Task: estimate the ML-r2SCAN result for thorium(IV) phosphide (Th₃P₄) [I-43d, #220].
Answer: pressure derivative of the band gap -15 meV/GPa

Task: estimate the ML-r2SCAN result for NaAl(PO₄)(OH) [P-1, #2].
Answer: pressure derivative of the band gap 79 meV/GPa